Ga2AsP(001) [zincblende (100)] with a Li3N(10-10) overlayer by ML-r²SCAN+rVV10 with HSE06 band edges → valence offset (film less substrate) -0.66 eV
CuZrHf2RbTe10 (P1) by ML-r²SCANh (remark: without LO-TO splitting) → highest zone-center phonon frequency 215 cm-1